# Approximate values from a learned model for materials that may not exist (not calculations)

Calculations on Dy on K's site in K2MgH4 (I4/mmm) with ML-HSE06 (remark: further charges may be stable; 4f levels left out) yield a transition level above valence band (+1/0) of 3.94 eV.
With ML-HSE06, we obtain for vanadium on the silicon site in CdMgP4Si2 (No. 82) (remark: further charges may be stable) a transition level above valence band (+1/0) of 0.17 eV.
With ML-DD-RSH-CAM, we obtain for N on O's site in InO (I4/mmm) (remark: further charges may be stable) a transition level above valence band (+1/0) of 0.58 eV.
Calculations on O vacancy in MgB2O4 (Fd-3m) with ML-DD-RSH-CAM (remark: further charges may be stable) yield a transition level above valence band (+1/0) of 5.80 eV.
With ML-r2SCAN with HSE06 band edges, we obtain for F on S's site in MgSc2S4 (Fd-3m) (remark: further charges may be stable) a transition level above valence band (+1/0) of 2.57 eV.
With ML-HSE06, we obtain for N_O in cubic perovskite strontium metasilicate (remark: further charges may be stable) a transition level above valence band (+1/0) of 1.14 eV.
Calculations on Se_i in beryllium selenide (BeSe) (No. 216) with ML-r2SCAN with HSE06 band edges (remark: further charges may be stable) yield a transition level above valence band (+1/0) of 0.60 eV.
With ML-HSE06, we obtain for S_As in platinum diarsenide (PtAs2) (No. 205) (remark: further charges may be stable) a transition level above valence band (+1/0) of 0.57 eV.
With ML-HSE06, we obtain for Sb_Ge in germanium nitride (Ge3N4) (No. 176) (remark: further charges may be stable) a transition level above valence band (+1/0) of 3.08 eV.
With ML-r2SCAN with HSE06 band edges, we obtain for Vac_N in Ba2C6CdN6O6 (No. 148) (remark: further charges may be stable) a transition level above valence band (+1/0) of 3.06 eV.
With ML-r2SCAN+rVV10 with HSE06 band edges, we obtain for In_Cd in CdKSb (No. 129) (remark: further charges may be stable) a transition level above valence band (+1/0) of 0.35 eV.
With ML-DD-RSH-CAM, we obtain for Se vacancy in Sr6SeO5 (C2/m) (remark: further charges may be stable) a transition level above valence band (+1/0) of 3.98 eV.
Calculations on Vac_F in F6GdIr (No. 148) with ML-r2SCAN with HSE06 band edges (remark: further charges may be stable) yield a transition level above valence band (+1/0) of 1.00 eV.
Calculations on Zn on Cu's site in CuMgVO4 (Cmcm) with ML-HSE06 (remark: further charges may be stable) yield a transition level above valence band (+1/0) of 1.34 eV.
With ML-DD-RSH-CAM, we obtain for Vac_Nb in Ga3Ge2NbO14Sr3 (No. 16) (remark: further charges may be stable) a transition level above valence band (+1/0) of 2.36 eV.
Calculations on Pm_Hf in Hf4K2Mo3O24Si3 (No. 5) with ML-r2SCAN with HSE06 band edges (remark: further charges may be stable; 4f levels left out) yield a transition level above valence band (+1/0) of 0.80 eV.
With ML-r2SCAN with HSE06 band edges, we obtain for Ti_Al in mullite-type Al4Bi2O9 (remark: further charges may be stable) a transition level above valence band (+1/0) of 3.27 eV.
Calculations on Al_Be in BeP2Si (No. 122) with ML-HSE06 (remark: further charges may be stable) yield a transition level above valence band (+1/0) of 1.80 eV.
Calculations on Nb_Ga in ordered Ga1.5Al0.5O3 (No. 2) with ML-r2SCAN with HSE06 band edges (remark: further charges may be stable) yield a transition level above valence band (+1/0) of 4.06 eV.
Calculations on Ti on V's site in V2O3(SeO4)2 (C2/c) with ML-r2SCAN with HSE06 band edges (remark: further charges may be stable) yield a transition level above valence band (+1/0) of 1.52 eV.
With ML-HSE06, we obtain for Vac_P in Ga2GeP4Zn (No. 82) (remark: further charges may be stable) a transition level above valence band (+1/0) of 0.72 eV.
Calculations on Y_Se in OSe2Y2 (No. 72) with ML-DD-RSH-CAM (remark: further charges may be stable) yield a transition level above valence band (+1/0) of 1.69 eV.
Calculations on Cu_i in silicon (Si) (No. 227) with ML-HSE06 (remark: further charges may be stable) yield a transition level above valence band (+1/0) of 1.06 eV.
With ML-DD-RSH-CAM, we obtain for S_i in sulphur dioxide (SO2) (No. 166) (remark: further charges may be stable) a transition level above valence band (+1/0) of 3.67 eV.
Calculations on N_Ge in calcium orthogermanate (Ca2GeO4) (No. 62) with ML-HSE06 (remark: further charges may be stable) yield a transition level above valence band (+1/0) of 2.78 eV.
Calculations on F_Te in Ba2SnTe4 (No. 11) with ML-HSE06 (remark: further charges may be stable) yield a transition level above valence band (+1/0) of 0.65 eV.
With ML-DD-RSH-CAM, we obtain for Hf on Ti's site in ZnTiN2 (P3m1) (remark: further charges may be stable) a transition level above valence band (+1/0) of 0.01 eV.
Calculations on Vac_O in Bi3La12O28Pa (No. 12) with ML-DD-RSH-CAM (remark: further charges may be stable) yield a transition level above valence band (+1/0) of 2.69 eV.
With ML-r2SCAN+rVV10 with HSE06 band edges, we obtain for F_S in Ag3NbS2Se2 (No. 35) (remark: further charges may be stable) a transition level above valence band (+1/0) of 1.16 eV.
With ML-r2SCAN with HSE06 band edges, we obtain for interstitial Ca in Ca3LaGa2PO10 (I4/mmm) (remark: further charges may be stable) a transition level above valence band (+1/0) of 4.46 eV.
Calculations on F_O in Ca2O10Si2SnZr (No. 2) with ML-r2SCAN with HSE06 band edges (remark: further charges may be stable) yield a transition level above valence band (+1/0) of 4.83 eV.
Calculations on Ba_i in Ba2H6Pt (No. 225) with ML-HSE06 (remark: further charges may be stable) yield a transition level above valence band (+1/0) of 2.94 eV.